Surrogate-model predictions

cubic HfC(100) on tetragonal Zr3GeO8(001) by ML-estimated r²SCAN+rVV10 (remark: this method failed a lab check: work of separation) -> interface separation energy 1.8 J/m²
tetragonal TiAl3(112) on hexagonal Mg(10-10) by ML-estimated r²SCAN+rVV10 -> interface separation energy 1.8 J/m²
cubic TaIr3(110) on hexagonal WSe2(0001) by ML-estimated r²SCAN+rVV10 (remark: this method failed a lab check: work of separation) -> interface separation energy 1.5 J/m²
tetragonal WB(001) on tetragonal PtS(101) by ML-estimated r²SCAN+rVV10 (remark: this method failed a lab check: work of separation) -> interface separation energy 2 J/m²
R-3m Ti5Al2C3(0001) on Fm-3m Rb2S(110) by ML-estimated r²SCAN+rVV10 (remark: this method failed a lab check: work of separation) -> interface separation energy 1.1 J/m²
P3121 AlAsO4(01-12) on Ia-3 Tm2O3(110) by ML-estimated r²SCAN+rVV10 -> interface separation energy 1.7 J/m²
hexagonal Ru(10-10) on tetragonal Zr3Ge(100) by ML-estimated r²SCAN+rVV10 -> interface separation energy 4.8 J/m²
orthorhombic TiSi(001) on monoclinic TaTe2(20-1) by ML-estimated r²SCAN+rVV10 -> interface separation energy 1.3 J/m²
cubic NiAl(110) on tetragonal Bi2O2Te(103) by ML-estimated r²SCAN+rVV10 (remark: this method failed a lab check: work of separation) -> interface separation energy 1.3 J/m²
tetragonal Ba3SiO5(112) on rhombohedral GeTe(11-20) by ML-estimated r²SCAN+rVV10 -> interface separation energy 0.4 J/m²
Sb(0001)/BiOCl(001) stack by ML-estimated r²SCAN+rVV10 (remark: this method failed a lab check: a work of adhesion's change between two substrates) -> work of interfacial separation per unit area 0.3 J/m²
Fm-3m Pd(111) on R-3m Sb2Te3(0001) by ML-estimated r²SCAN+rVV10 (remark: this method failed a lab check: work of separation) -> interface separation energy 1.7 J/m²
Fm-3m Co(111) on P63mc Ru7B3(0001) by ML-estimated r²SCAN+rVV10 -> interface separation energy 4.7 J/m²
Fd-3m NdMg2(111) on P6/mmm NbB2(0001) by ML-estimated r²SCAN+rVV10 -> interface separation energy 3.7 J/m²
hexagonal Zn(0001) on rhombohedral BaGeF6(10-10) by ML-estimated r²SCAN+rVV10 (remark: this method failed a lab check: work of separation) -> interface separation energy 0.3 J/m²
Pnma Co2Si(001) on I-42d SiO2(101) by ML-estimated r²SCAN+rVV10 (remark: this method failed a lab check: work of separation) -> interface separation energy 2 J/m²
tetragonal CuAl2(110) on tetragonal HfO2(001) by ML-estimated r²SCAN+rVV10 (remark: this method failed a lab check: work of separation) -> interface separation energy 1.3 J/m²
Pbam PbZrO3(001) on Cmme Pb2OClF(010) by ML-estimated r²SCAN+rVV10 -> interface separation energy 0.6 J/m²
P63/mmc Co(10-10) on Fm-3m Rh(100) by ML-estimated r²SCAN+rVV10 -> interface separation energy 4.3 J/m²
orthorhombic ZnSb(010) on orthorhombic BiInO3(010) by ML-estimated r²SCAN+rVV10 -> interface separation energy 0.9 J/m²
P63/mmc ZrNi3(10-10) on I4/mmm In(001) by ML-estimated r²SCAN+rVV10 -> interface separation energy 2.9 J/m²
P42/n Zr3Ge(100) on Fd-3m YPt2(100) by ML-estimated r²SCAN+rVV10 -> interface separation energy 3.7 J/m²
P63/mmc Co(0001) on P-421m BaTe3(101) by ML-estimated r²SCAN+rVV10 (remark: this method failed a lab check: work of separation) -> interface separation energy 1.7 J/m²
cubic LaNi2(111) on cubic YAg(110) by ML-estimated r²SCAN+rVV10 -> interface separation energy 2 J/m²
orthorhombic InPO4(001) on orthorhombic Bi2SiO5(110) by ML-estimated r²SCAN+rVV10 -> interface separation energy 1.4 J/m²
tetragonal TiH2(101) on tetragonal V3B2(110) by ML-estimated r²SCAN+rVV10 -> interface separation energy 3.7 J/m²
trigonal Ag2F(10-10) on monoclinic Ta2O5(100) by ML-estimated r²SCAN+rVV10 (remark: this method failed a lab check: work of separation) -> interface separation energy 1.2 J/m²
cubic LaSb(100) on cubic TiW(110) [bcc (110)] by ML-estimated r²SCAN+rVV10 -> interface separation energy 2.1 J/m²
P-43m Cu3VSe4(100) on F-43m GaAs(100) by ML-estimated r²SCAN+rVV10 -> interface separation energy 1 J/m²
cubic Ta3Al2C(100) on tetragonal CaMoO4(112) by ML-estimated r²SCAN+rVV10 (remark: this method failed a lab check: work of separation) -> interface separation energy 1.9 J/m²
Pm-3m LaMg(111) on Fd-3m Si(110) by ML-estimated r²SCAN+rVV10 (remark: this method failed a lab check: work of separation) -> interface separation energy 2.6 J/m²
cubic Ni3Si(110) on hexagonal Ba4Ta2O9(10-10) by ML-estimated r²SCAN+rVV10 (remark: this method failed a lab check: work of separation) -> interface separation energy 0.8 J/m²